# Values estimated by a neural network for real and hypothetical materials

ML-r2SCAN meta-GGA run on orthorhombic CaAg3Sn5 in Cmcm, orthorhombic finished: electrical resistivity at 300 K = 41.8 μΩ-cm
ML-r2SCAN+rVV10 with HSE06 band edges run on Pm-3m CoAl(110) on Fm-3m RbF(100) (remark: this method failed a lab check) finished: Schottky barrier to the conduction band = 3.11 eV
ML-r2SCAN+rVV10 with HSE06 band edges run on Al3Sc(111) bonded to MgCO3(10−14) finished: Schottky barrier to the conduction band = 2.23 eV
ML-r2SCAN meta-GGA run on cubic MnFeRuNi in F-43m, cubic finished: estimated band gap E_g = 0.00 eV
ML-r2SCAN+rVV10 run on amorphous Sr0.81Y0.19O0.35N0.5 (remark: a learned potential made the glass) finished: Young's modulus E = 45.6 GPa
ML-r2SCAN meta-GGA run on trigonal ZrTa2SnC2 in P-3m1, trigonal finished: estimated band gap E_g = 0.00 eV
ML-r2SCAN+rVV10 run on triclinic Ge4As2Se in P-1, triclinic finished: E_form = -0.06 eV per atom
ML-r2SCAN on a learned potential's paths run on monoclinic La3Zn4Ag2Au2 in P2, monoclinic, migration of the lanthanum vacancy, path: the easiest finished: migration energy = 1.33 eV
ML-r2SCAN meta-GGA run on amorphous SiO2–HfO2 dielectric stack incorporating a layer of Mg–P–O with cation fractions of 75% Mg and 25% P (remark: a learned potential made the glass; this method failed a lab check; the HfO2 is largely crystalline) finished: Vth change = -0.314 V
ML-r2SCAN+U and HSE06 run on triclinic Co4B2S6O25 in P-1, triclinic finished: ε_∞ = 2.67
ML-r2SCAN meta-GGA run on cubic ZrY12 in Im-3, cubic, yttrium–zirconium anti-site defect pair, charge: 0 finished: energy cost of swapping two nearby atoms = 0.42 eV
ML-r2SCAN+rVV10 run on amorphous GeO2/TeO2-doped HfO2 (2 mol% GeO2 and 2 mol% TeO2) (remark: a learned potential made the glass) finished: Young's modulus E = 148 GPa